# Estimates from a network trained on simulations for real and hypothetical materials (not first-principles results)

When SrCo2O4 (space group P-1) is calculated with ML-r²SCAN, the lowest energy among non-FM spin configurations, referenced to FM is -12 meV per magnetic atom.